Learned estimates of DFT results for known or invented materials (not calculations):

| Compound | Space group | Case | Theory | Remark | Result |
|---|---|---|---|---|---|
| rhombohedral ordered Hf0.75Zr0.25S2 | R-3m, #166 | Nb_{Hf} defect, in the growth that favours it most | ML-r²SCAN+rVV10 with HSE06 band edges | further charges may be stable | defect formation energy E^f for a mid-gap Fermi level 0.58 eV |
| monoclinic AgLa(SO4)2 | C2/m, #12 | - | ML-DFT (r2SCAN) | - | low-frequency dielectric constant 9.9 |
| a-HfSiZrON (22.6 at.% Hf, 9.1 at.% Si, 4.7 at.% Zr, 45.2 at.% O and 18.4 at.% N) | - | - | ML-r²SCAN+rVV10 | a learned potential made the glass | gravimetric density 7.60 g/cm3 |
| a-SiScLaON (29.3 at.% Si, 6 at.% Sc, 2.3 at.% La, 44.9 at.% O and 17.5 at.% N) | - | - | ML-DFT (r2SCAN) | a learned potential made the glass | estimated Eg including tail states 3.29 eV |